Predictions of a model fitted to DFT for materials that may not exist.

1. rhombohedral Sc₂Ba₉Si₆O₂₄(112̄0) slab (R3̄, no. 148): ML-DFT (r2SCAN) IP 3.9 eV
2. orthorhombic HfBa₃F₁₀ (Cmcm, no. 63), Ba interstitial: ML-hybrid DFT (HSE06) (remark: further charges may be stable) (0/+1) CTL above the VBM 7.7 eV
3. amorphous Si-Te-S (34 at.% Te and 32 at.% S, balance Si): ML-r2SCAN+rVV10 (remark: a learned potential made the glass) elastic modulus 16 GPa
4. orthorhombic MgCaH₄ (Cmc2₁, no. 36), temperature: 300 K: ML-DFT (r2SCAN) monoisotopic lattice thermal conductivity 5 W/m-K
5. MnRuPdSn (I-4m2), (101) surface: ML-DFT (r2SCAN) workfunction 4.1 eV
6. cubic Ir₄Fe₅InV₅Y (F4̄3m, no. 216), Fe_In + In_Fe antisite pair, charge: 0: ML-DFT (r2SCAN) close anti-site pair energy -0.1 eV
7. hexagonal TiHf (P6₃/mmc, no. 194): ML-PBEsol + SOC electron-phonon resistivity at 300 K 64 micro-ohm cm
8. ZnSe (100)/NdSe (100): ML-r2SCAN+rVV10 (remark: this method failed a lab check) interfacial work of separation 1.2 J/m²
9. Tl (0001) on K-ended KMgF₃ (001): ML-r2SCAN+rVV10 with HSE06 band edges electron Schottky barrier 4.6 eV
10. Ge₇Sn covered by a-SnO₂: ML-r2SCAN with hybrid band edges (remark: a learned potential made the glass; this method failed a lab check) conduction-band edge of the insulator above that of the semiconductor -0.4 eV
11. tetragonal LaCsS₂ (I4/mcm, no. 140): ML-hybrid DFT (HSE06) ε_∞ 4.3
12. monoclinic In₂Ca₃P₄ (C2/c, no. 15): ML-DFT (r2SCAN) electron effective mass 0.8 m_0
13. rhombohedral Bi₁₀CaO₁₆ (R3m, no. 160), In at the Ca position: ML-hybrid DFT (HSE06) (remark: further charges may be stable) acceptor ionization energy (−1/0) 2.6 eV
14. triclinic KBiWO₈S (P1̄, no. 2): ML-hybrid DFT (HSE06) estimated E_gap 5.0 eV
15. Ba2PoGe4O12 (P4), neutral Po vacancy, Po-rich: ML-DFT (r2SCAN) formation energy E_f 6.9 eV
16. V₃Pd/6H-SiC (0001̄): ML-r2SCAN with HSE06 band edges (remark: this method failed a lab check) electron Schottky barrier 1.0 eV
17. orthorhombic CaCu₆SiNi₂ (Pmm2, no. 25), Cu_Si + Si_Cu antisite pair, charge: 0: ML-DFT (r2SCAN) close anti-site pair energy 0.3 eV
18. amorphous S-Sb-P-Bi (29 at.% Sb, 26 at.% P and 13 at.% Bi, balance S): ML-r2SCAN+rVV10 (remark: a learned potential made the glass) density 4.6 g cm⁻³
19. triclinic Na₇KSi₃O₆F₈ (P1̄, no. 2): ML-DFT (r2SCAN) effective mass of a hole (m*_h) 16 m_0
20. orthorhombic distrontium ruthenate (Sr₂RuO₄) (Pbca, no. 61), (010) facet, from the bulk band edges: ML-DFT (r2SCAN) IP 2.7 eV
21. K4La3BiS8 (I-42d), interstitial S: ML-hybrid DFT (HSE06) (remark: further charges may be stable) (0/+1) CTL above the VBM 0.5 eV
22. amorphous Si₀.₂₆C₀.₇₄:H (23 at.% H, 3.075 g/cc): ML-r2SCAN+rVV10 (remark: a learned potential made the glass) formation energy per atom 0.4 eV per atom
23. Ag2Cu2TiS4 (I-42m), interstitial S: ML-r2SCAN+rVV10 with HSE06 band edges (remark: further charges may be stable) (0/+1) CTL above the VBM 0.3 eV
24. amorphous tin titanium gallium oxide (Ti/(Sn+Ti+Ga) = 0.34, Ga/(Sn+Ti+Ga) = 0.22): ML-r2SCAN+rVV10 (remark: a learned potential made the glass) density 5.5 g cm⁻³